Task: estimate the ML-DFT-r2SCAN result for PrZnPO in R-3m (at 300 K).
Answer: thermal diffusivity α (lattice only) 4.9 mm²/s

Task: estimate the ML-DFT-r2SCAN result for Gd2TiO5 in Cmcm (at 300 K).
Answer: thermal diffusivity α (lattice only) 2.47 mm²/s

Task: estimate the ML-r²SCAN+rVV10 result for Mg3Te2Se in Cc (at 300 K).
Answer: thermal diffusivity α (lattice only) 6.9 mm²/s

Task: estimate the ML-DFT-r2SCAN result for Zn2SnGeP4 in I-4 (at 300 K).
Answer: thermal diffusivity α (lattice only) 19.9 mm²/s

Task: estimate the ML-DFT-r2SCAN result for LiMnPaS4 in P-1 (at 300 K).
Answer: thermal diffusivity α (lattice only) 1.13 mm²/s

Q: What does ML-DFT-r2SCAN give for Sc2YSbO7 in Imma (at 300 K)?
A: The thermal diffusivity α (lattice only) is 0.94 mm²/s.

Q: What does ML-r²SCAN+U give for MgTi4O10 in P-1 (at 300 K)?
A: The thermal diffusivity α (lattice only) is 2.17 mm²/s.

Task: estimate the ML-DFT-r2SCAN result for Lu3SnO6 in R-3 (at 300 K).
Answer: thermal diffusivity α (lattice only) 2.83 mm²/s